amorphous SiO2/HfO2 with an oxide layer of 75% Ge and 25% Ce by ML-r²SCAN (remark: a learned potential made the glass; this method failed a lab check; the HfO2 is largely crystalline) -> threshold voltage shift -0.296 V
a-SiO₂/a-HfO₂ (oxide layer: 75% La + 25% Eu) by ML-r²SCAN (remark: a learned potential made the glass; this method failed a lab check; the HfO2 is largely crystalline) -> threshold voltage shift -0.597 V
a-SiO₂/a-HfO₂ (oxide layer: 75% Ra + 25% Eu) by ML-r²SCAN (remark: a learned potential made the glass; this method failed a lab check; the HfO2 is largely crystalline) -> threshold voltage shift -1.036 V
a-SiO₂/a-HfO₂ (oxide layer: 50% Ag + 50% La) by ML-r²SCAN (remark: a learned potential made the glass; this method failed a lab check; the HfO2 is largely crystalline) -> threshold voltage shift -0.872 V